Surrogate-model predictions

Formula, Method, Remark, Result
Ba(110)/Nb-terminated NbB2(0001) interface, ML-r2SCAN+rVV10, "this method has passed no lab check, and failed one on pairs that react", separation work 1.82 J/m2
PtTe(0001) grown on SrTe(100), ML-r2SCAN+rVV10, this method failed a lab check: work of separation, ideal work of separation (W_sep) 0.46 J/m2
CuAu(101)/Nb2C(0001) interface, ML-r2SCAN+rVV10, "this method has passed no lab check, and failed one on pairs that react", separation work 3.97 J/m2
InTe(110) grown on NaScO2(10-14), ML-r2SCAN+rVV10, this method failed a lab check: work of separation, ideal work of separation (W_sep) 0.4 J/m2
LiPd(10-11) grown on RuGa2(010), ML-r2SCAN+rVV10, this method failed a lab check: work of separation, ideal work of separation (W_sep) 2.64 J/m2
WB2(0001) grown on Sn(100), ML-r2SCAN+rVV10, -, ideal work of separation (W_sep) 3.16 J/m2
SiC2N4(110) grown on Ag2GeO3(001), ML-r2SCAN+rVV10, -, ideal work of separation (W_sep) 0.73 J/m2
I4/mmm In(110) on Cmcm Pd3Te2(110), ML-r2SCAN+rVV10, -, ideal work of separation (W_sep) 1.81 J/m2
RbHoSe2(10-11) grown on Ca2SiO4(100), ML-r2SCAN+rVV10, -, ideal work of separation (W_sep) 0.76 J/m2
trigonal SiO2(01-11) grown on BaHI(001), ML-r2SCAN+rVV10, -, ideal work of separation (W_sep) 0.56 J/m2
I4/mcm Mo5Si3(110) on I4/mmm TiGa3(101), ML-r2SCAN+rVV10, -, ideal work of separation (W_sep) 3.4 J/m2
Sr2Nb2O7(010) grown on tetragonal BaTiO3(210), ML-r2SCAN+rVV10, -, ideal work of separation (W_sep) 1.1 J/m2
Ta3N5(001) grown on CdF2(111), ML-r2SCAN+rVV10, -, ideal work of separation (W_sep) 1.2 J/m2
Cu(110) grown on SrZn2P2(0001), ML-r2SCAN+rVV10, this method failed a lab check: work of separation, ideal work of separation (W_sep) 2.2 J/m2
Ni(111)/NiSi2(111) interface, ML-r2SCAN+rVV10, "this method has passed no lab check, and failed one on pairs that react", separation work 3.99 J/m2
P-62m TaN(11-20) on Pnma Fe3C(110), ML-r2SCAN+rVV10, -, ideal work of separation (W_sep) 2.91 J/m2
Zn(10-10) grown on NiF2(100), ML-r2SCAN+rVV10, this method failed a lab check: work of separation, ideal work of separation (W_sep) 0.49 J/m2
Cd(0001)/BaF2(110) interface, ML-r2SCAN+rVV10, this method failed a lab check: a work of adhesion's change between two substrates, separation work 0.38 J/m2
I4/mcm CoSn2(101) on R-3m RbLuSe2(10-14), ML-r2SCAN+rVV10, this method failed a lab check: work of separation, ideal work of separation (W_sep) 0.43 J/m2
Nb2GaC(0001) grown on Sc5Si3(0001), ML-r2SCAN+rVV10, -, ideal work of separation (W_sep) 4.22 J/m2
InSiTe3(0001) grown on Tl2O(0001), ML-r2SCAN+rVV10, -, ideal work of separation (W_sep) 0.34 J/m2
PdGa(100) grown on CoB(001), ML-r2SCAN+rVV10, -, ideal work of separation (W_sep) 3.71 J/m2
YInO3(10-10) grown on CaCl2(100), ML-r2SCAN+rVV10, -, ideal work of separation (W_sep) 0.66 J/m2
ZrIr3(100) grown on HfPdSn(100), ML-r2SCAN+rVV10, this method failed a lab check: work of separation, ideal work of separation (W_sep) 4.17 J/m2